Q: What does an ML model of the study of adsorption in HSE06+D4 (starting from r²SCAN+rVV10's structures) give for Li3GeSb3Te7(0001) [#160]?
A: The CO adsorption energy (HSE06+D4) is -0.3 eV.

Q: What does ML-RPBE give for PdRu6Ge(01-12) [#166]?
A: The ΔE_H (RPBE) is -0.5 eV.

Task: estimate the ML-RPBE result for BiRuSb(110) [#14].
Answer: ΔE_H (RPBE) -0.2 eV

Q: What does ML-RPBE give for alpha-LaB3O6(10-1)?
A: The ΔE_H (RPBE) is 2.0 eV.

Q: What does an ML model of the study of adsorption in HSE06 (starting from r²SCAN's structures) give for the (10-10) surface of Y6CrSb2 [P-62m]?
A: The HSE06 adsorption energy of CO is -2.8 eV.

Q: What does an ML model of the study of adsorption in HSE06 (starting from r²SCAN's structures) give for Ti9Mg2S10(0001) [#164]?
A: The ΔE_Cl* (HSE06) is -2.1 eV.

Q: What does ML-r²SCAN give for SnCdAg2Te4(112) [#82]?
A: The ΔE_F* (r2SCAN) is 0.0 eV.

Task: estimate the ML-r²SCAN result for SnHf4C2S(0001) [#187].
Answer: E_ads of OH (r2SCAN) -2.8 eV

Task: estimate the ML-r²SCAN result for Ni7MnAs2(001) [#139].
Answer: ΔE_O* (r2SCAN) -0.1 eV

Q: What does an ML model of the study of adsorption in HSE06 (starting from r²SCAN+rVV10's structures) give for the (001) surface of Ca2LaSn [P4/mmm]?
A: The ΔE_S* (HSE06) is -3.5 eV.

Q: What does an ML model of the study of adsorption in HSE06+D4 (starting from r²SCAN's structures) give for Bi5Sn3CaBa2K3(021) [#36]?
A: The N* adsorption energy ΔE_ads (hybrid DFT, HSE06+D4) is 0.8 eV.

Q: What does ML-RPBE give for the (001) surface of WFe2Ni2 [C2/m]?
A: The ΔE_O (RPBE) is -0.5 eV.

Q: What does ML-RPBE give for ZnHf5P2(111) [#140]?
A: The ΔE_H (RPBE) is -1.2 eV.

Task: estimate the ML-r²SCAN result for MoSn6FeY3(100) [#8].
Answer: E_ads of NH3 (r2SCAN) -1.1 eV

Q: What does ML-RPBE give for Ga3Ti6C3Se4(221) [#10]?
A: The ΔE_N (RPBE) is -0.5 eV.

Task: estimate the ML-RPBE result for BiLaS3(100) [#14].
Answer: ΔE_O (RPBE) 1.2 eV

Task: estimate the ML-RPBE result for Nb2MnCa2O8(100) [#15].
Answer: DFT-RPBE CH3 adsorption energy 1.3 eV

Task: estimate the ML model of the study of adsorption in HSE06 (starting from r²SCAN's structures) result for SnPd2Y2(201) [#127].
Answer: ΔE_H* (HSE06) -0.6 eV

Task: estimate the ML model of the study of adsorption in HSE06 (starting from r²SCAN's structures) result for Nb2Ge3Se8(110) [#55].
Answer: HSE06 adsorption energy of OH 0.7 eV

Q: What does ML-r²SCAN give for SnAgNd(10-12) [#186]?
A: The ΔE_Cl* (r2SCAN) is -2.9 eV.

Q: What does ML-RPBE give for the (100) surface of Gd4CoAt5 [P-1]?
A: The DFT-RPBE CH3 adsorption energy is 0.7 eV.

Q: What does an ML model of the study of adsorption in HSE06+D4 (starting from r²SCAN's structures) give for PtTiGe(100) [#62]?
A: The O* adsorption energy ΔE_ads (hybrid DFT, HSE06+D4) is -1.8 eV.

Task: estimate the ML-RPBE result for the (001) surface of Sr2LaAu [P4mm].
Answer: ΔE_H (RPBE) -0.5 eV

Task: estimate the ML-r²SCAN result for CrTi2Ge6(001) [#21].
Answer: ΔE_O* (r2SCAN) -0.8 eV

Q: What does an ML model of the study of adsorption in HSE06+D4 (starting from r²SCAN's structures) give for IrOsY(01-18) [#166]?
A: The CO adsorption energy (HSE06+D4) is -3.1 eV.

Q: What does ML-RPBE give for WSnO4(010) [#2]?
A: The ΔE_O (RPBE) is 2.0 eV.

Task: estimate the ML-BEEF-vdW, on RPBE's structures result for the (111) surface of ZrAs2 [P4/nmm].
Answer: E_ads(H) from BEEF-vdW 0.0 eV

Q: What does ML-r²SCAN give for the (10-14) surface of Ti5Zr3As8 [R-3m]?
A: The ΔE_O* (r2SCAN) is -1.0 eV.

Task: estimate the ML-RPBE result for Ta5ZrC6(001) [#12].
Answer: ΔE_O (RPBE) -0.6 eV

Task: estimate the ML-RPBE result for Co3Si(101) [#140].
Answer: ΔE_H (RPBE) -0.5 eV

Task: estimate the ML model of the study of adsorption in HSE06 (starting from r²SCAN's structures) result for WBaO4(001) [#88].
Answer: ΔE_H* (HSE06) 1.6 eV

Task: estimate the ML-RPBE result for Ir3Ti2Mg(11-20) [#164].
Answer: ΔE_N (RPBE) -1.1 eV